Estimated by a model fitted to DFT

Q: What does surrogate HSE06 give for a single N atom replacing O directly beside N occupying one O site in baddeleyite-type HfO2?
A: The binding energy at E_F = the conduction band's bottom is -0.29 eV.

Q: What does estimated HSE06 give for Mn on In's site next to interstitial O in bixbyite In2O3 in Ia-3?
A: The binding energy at E_F = the host's own trapped hole's level is -0.63 eV.

Q: What does ML-HSE06 give for the Be_Mg substitutional defect and Be on the Mg sublattice side by side in rock-salt MgO?
A: The defect-pair binding energy for Be_Mg(0) + Be_Mg(+1) → Be_Mg–Be_Mg(+1) is 0.71 eV.

Q: What does estimated HSE06 give for Al occupying one Ca site directly beside the Mg-on-Ca substitution in CaF2 in Fm-3m?
A: The complex binding energy with E_F at mid-gap is 0.25 eV.

Q: What does ML-estimated HSE06 give for Y occupying one Al site with substitutional Zr on the Al site as its nearest neighbour in α-Al2O3?
A: The binding energy with the Fermi level at the valence band's top is -0.09 eV.

Q: What does surrogate HSE06 give for the Nb_Ga-Zr_Ga complex in zinc-blende GaSb?
A: The binding energy for all-neutral constituents is 0.09 eV.

Q: What does ML-estimated HSE06 give for the As_P substitutional defect next to a single Ge atom replacing In in zinc-blende InP?
A: The binding energy for all-neutral constituents is 0.09 eV.

Q: What does estimated HSE06 give for the B_Ge-Sb_Ge pair in zinc-blende SiGe (an ordered alloy)?
A: The equilibrium binding energy at the conduction band's bottom is 0.32 eV.

Task: estimate the estimated HSE06 result for Cu on Zr's site next to interstitial F in monoclinic ZrO2.
Answer: binding energy of the pair in charge state -1 1.31 eV

Q: What does ML-HSE06 give for Hf on Al's site next to interstitial K in wurtzite AlN in P63mc?
A: The pair binding energy (Hf_Al(0) + K_i(-1) → Hf_Al–K_i(-1)) is 1.51 eV.

Q: What does ML-estimated HSE06 give for one O atom in an interstitial position and Pd at a site normally held by Ge on neighbouring sites in diamond-cubic Ge in Fd-3m?
A: The energy released by the reaction Pd_Ge(-1) + O_i(0) → Pd_Ge–O_i(-1) is 0.46 eV.

Task: estimate the estimated HSE06 result for a nearest-neighbor pair of substitutional Te on the Si sublattice and Ag substituting for Si in c-Si.
Answer: binding energy for E_F pinned at mid-gap 1.68 eV

Q: What does ML-estimated HSE06 give for a nearest-neighbor pair of Zn replacing a Sn atom and Ca on the Sn site in rutile SnO2?
A: The binding energy (positive if they attract) (Ca_Sn(0) + Zn_Sn(+1) → Ca_Sn–Zn_Sn(+1)) is 1.41 eV.

Task: estimate the ML-estimated HSE06 result for the 1NN complex of substitutional Hf on the Ga site with As at a site normally held by Ga in α-GaN.
Answer: equilibrium binding energy at mid-gap -0.81 eV

Task: estimate the ML-estimated HSE06 result for P on C's site next to interstitial H in diamond.
Answer: binding energy for E_F pinned at the conduction band's bottom 1 eV

Task: estimate the ML-estimated HSE06 result for gold in place of one carbon atom paired with a Se_C substitution in 4H-SiC.
Answer: reaction energy gain for Au_C(-2) + Se_C(+2) → Au_C–Se_C(0) 1.78 eV

Q: What does surrogate HSE06 give for a B_Be substitution paired with a nitrogen interstitial in wurtzite BeO?
A: The stabilization energy of the pair in B_Be(+1) + N_i(+2) → B_Be–N_i(+3) is -0.9 eV.

Task: estimate the ML-estimated HSE06 result for the K interstitial next to an extra N atom between lattice sites in B4 ZnO.
Answer: binding energy of the neutral pair 1.75 eV

Q: What does surrogate HSE06 give for the Cd_Zn substitutional defect as a nearest neighbour of the Lu_Ga substitutional defect in InGaZnO4 in P2/m (an ordered alloy)?
A: The binding energy (positive if they attract) (between neutral defects) is 0.05 eV.

Q: What does ML-HSE06 give for the nearest-neighbour pair of one Fe atom in an interstitial position and Ni at an interstitial site in hexagonal La2O3 in P-3m1?
A: The fixed-charge binding energy (q = +5) is -0.7 eV.

Q: What does estimated HSE06 give for Se on O's site next to Sr on Sc's site in C-type Sc2O3?
A: The binding energy (positive if they attract) (Se_O(0) + Sr_Sc(-1) → Se_O–Sr_Sc(-1)) is 0.15 eV.

Q: What does ML-HSE06 give for the P_Ga substitutional defect directly beside the O vacancy in monoclinic Ga2O3?
A: The energy gain upon P_Ga(0) + v_O(0) → P_Ga–v_O(0) is 0.43 eV.

Task: estimate the estimated HSE06 result for Ta on Mo's site next to W on Mo's site in 2H-MoS2 in P63/mmc.
Answer: pair binding energy (Ta_Mo(-1) + W_Mo(0) → Ta_Mo–W_Mo(-1)) -0.13 eV

Q: What does ML-predicted HSE06 give for the C_i-Li_i pair in quartz (SiO2) in P3221?
A: The E_B (neutral) is 3.95 eV.